Estimates, from a fitted model

# ML-estimated ionisation potential [electronvolts]; ML-estimated formation enthalpy [eV/atom]; ML-estimated thermal conductivity [W/(cm K)]; ML-estimated band gap [eV]; ML-estimated average volume per atom [Å³/atom]
MgCuSF, 5.4, -1.89, 0.0209, 3.23, 13.77
ZrS1.6Se0.4, 6.8, -1.72, 0.059, 1.60, 23.1
ZrSe1.02S0.98, 6.5, -1.64, 0.065, 1.38, 23.9
Cu1.9Li0.1SnS3, 5.5, -0.46, 0.0192, 1.06, 20.2
NiSbS3, 5.7, -0.37, 0.0202, 1.01, 19.63
ZrS0.48Se1.52, 6.4, -1.57, 0.052, 1.25, 24.5
Ge2S3, 6.2, -0.42, 0.0304, 2.44, 23.3
SrMg2In2N4, 4.3, -0.62, 0.0441, 1.97, 14.30
K2CsP, 1.7, -0.40, 0.0074, 1.14, 35.0
RhGeAs, 5.3, -0.46, 0.074, 0.66, 16.44
HgGe2Br10, 7.7, -0.68, 0.00491, 3.06, 33.6
Te0.76Se0.24, 5.4, -0.04, 0.0136, 0.65, 31.3
ZrS1.24Se0.76, 6.6, -1.68, 0.065, 1.51, 23.6
BaCoTeCl, 4.7, -1.46, 0.0102, 0.93, 26.4
K2SiSb2, 3.4, -0.40, 0.0149, 1.24, 34.7
Tl3Sb2I9, 6.0, -0.45, 0.00336, 1.92, 40.9
SnH6NCl3O, 6.8, -0.79, 0.0068, 3.80, 14.32
Ga0.39In0.61P, 5.7, -0.42, 0.141, 1.82, 23.3
B3Cl10Cs, 8.5, -1.35, 0.0089, 6.51, 27.3
Y3Zn3Sb5, 4.6, -0.75, 0.051, 0.30, 25.7
Na3TmSb2, 3.4, -0.72, 0.0150, 0.77, 27.1
Sb2S5 (diantimony pentasulfide), 5.7, -0.21, 0.0170, 1.91, 24.7
H8C2SeS2Br2O4, 7.2, -0.60, 0.0106, 3.88, 14.28
YTl3S3, 4.9, -1.08, 0.0072, 1.72, 27.0
LiSmO2, 5.3, -3.16, 0.0280, 5.35, 12.99
K2Rh6Ni3S13, 4.5, -0.63, 0.0249, 0.42, 17.64
NiGeS3, 6.4, -0.51, 0.051, 1.55, 18.95